Predictions of a model fitted to DFT for known or invented materials (not simulated directly)

Task: estimate the ML-DFT-r2SCAN result for Hf4CN [C2/m].
Answer: E-modulus 189 GPa

Task: estimate the ML-r²SCAN+rVV10 result for AcPb2I2F5 [C2/m].
Answer: E-modulus 44 GPa

Task: estimate the ML-r²SCAN+rVV10 result for Na21Ca2S(CN2)11(NH2) [P1].
Answer: E-modulus 47 GPa

Q: What does ML-DFT-r2SCAN give for Sc2TaCo2 [Immm]?
A: The E-modulus is 121 GPa.